Machine-learning estimates, not calculations

crystal & functional & remark & work of separation [J/m²] \\
\hline
orthorhombic IrGe(001) on top of orthorhombic Pd$_3$Te$_2$(010) & ML-estimated r2SCAN+rVV10 & - & 2.09 \\
Fm-3m TiN(100) on P-3m1 CaMg2Sb2(10-11) & ML-estimated r2SCAN+rVV10 & this method failed a lab check: work of separation & 0.69 \\
Fm-3m Ir(100) on Pnma Cs2S(001) & ML-estimated r2SCAN+rVV10 & this method failed a lab check: work of separation & 1.45 \\
cubic Pd$_{16}$S$_7$(110) on top of cubic Cr$_3$Si(110) & ML-estimated r2SCAN+rVV10 & - & 4.55 \\